triclinic Ge$_{39}$O$_{41}$ (P1) / ML-r2SCAN / bulk modulus B 34.0 GPa
tetragonal Cr$_2$Fe$_3$Zn (P4/mmm) / ML-r2SCAN / bulk modulus B 131 GPa